| crystal | space group | system | functional | remark | result |
|---|---|---|---|---|---|
| ZrZn2/Ga2AsSb(001) metal-semiconductor junction | - | - | ML-r2SCAN | - | interface energy 0.21 J/m² |
| LaTa2O6 | C2/m, #12 | neutral V_La center, La-rich | ML-r2SCAN | - | formation energy 3.75 eV |
| CrCuAs | P4/nmm | - | ML-PBEsol | - | phonon-limited resistivity at 300 K 48 μΩ cm |
| amorphous La68Ga32 oxynitride with 34% N | - | - | ML-r2SCAN | a learned potential made the glass | formation energy -2.34 eV/atom |
| LaCoRhAs2 | P-3m1, #164 | - | ML-r2SCAN | - | predicted band gap 0.00 eV |
| AlSb0.4375As0.5625/Al0.9375In0.0625Sb interface on a (110) InP0.5625Sb0.4375 substrate | - | - | ML-HSE06 + spin-orbit coupling | this method failed a lab check | hole barrier from the first layer into the second -0.20 eV |
| calcium ruthenium trioxide (100) surface | Pnma, #62 | from the bulk band edges | ML-r2SCAN | - | ionization energy 4.90 eV |
| Cd2SeF2 | I4/mmm, #139 | - | ML-r2SCAN+rVV10 | - | electron effective mass 0.219 electron masses |
| amorphous Co64B36 | - | - | ML-r2SCAN | a learned potential made the glass | formation energy -0.03 eV/atom |
| Ba5Y8Mn4O21 | I4/m, #87 | migration of the Ba vacancy, ion charge: 2, path: the easiest | ML-HSE06 on a learned potential's paths | - | migration barrier 1.84 eV |
| Cs2Zn3(SO3)4 (101) surface | C2/c, #15 | from the bulk band edges | ML-HSE06 | - | ionization energy 7.01 eV |
| LiCr3Fe3AgO12 | I4/mcm, #140 | - | ML-HSE06 | - | predicted band gap 1.55 eV |
| RhAu2Sn4 | P3, #143 | - | ML-r2SCAN | - | plasma frequency 4.15 eV |
| CuMg(CO3)2 | P-1, #2 | - | ML-r2SCAN | - | hole mass 7.1 m_e |
| silver niobate/Na0.5K0.5TaO3 interface on a (001) NaTaO3 substrate | - | - | an ML model of a dielectric-dependent hybrid + spin-orbit coupling | this method failed a lab check | hole barrier from the first layer into the second 1.18 eV |
| Ga3AsSe3 | Cm, #8 | Br_Se center | ML-HSE06 | further charges may be stable | transition level above valence band (+1/0) 1.27 eV |
| Al0.9375In0.0625N/Ga0.6875Al0.3125N interface on a (0001) ZnO substrate | - | - | ML-HSE06 + spin-orbit coupling | this method failed a lab check | electron barrier from the first layer into the second -0.63 eV |
| Co2Pd (11-20) surface | P-3m1, #164 | - | ML-BEEF-vdW, on RPBE's structures | - | adsorption energy of H by BEEF-vdW -0.34 eV |
| Ta2Co/silicon(001) metal-semiconductor junction, with interfacial Ag | - | - | ML-r2SCAN with HSE06 band edges | this method failed a lab check | electron barrier 0.50 eV |
| amorphous Ge3Nb76Se21 | - | - | ML-r2SCAN+rVV10 | a learned potential made the glass | density 7.72 g/cm³ |
| C12H8CdN2O4S (110) surface | P-42_1m, #113 | from the bulk band edges | ML-r2SCAN | - | ionization energy 6.13 eV |
| Y2O3 | P-3m1 | (0001) surface | ML-r2SCAN | - | adsorption energy of H2O by r2SCAN -0.67 eV |
| ordered Cd0.2Zn0.8Se0.8S0.2 | Imm2, #44 | Li_Zn center | ML-DD-RSH-CAM | further charges may be stable | transition level above valence band (+1/0) 0.08 eV |
| InCuSi2Rh2S8 | P21/c | at 300 K | ML-r2SCAN | - | isotopically pure lattice thermal conductivity 2.79 W/(m K) |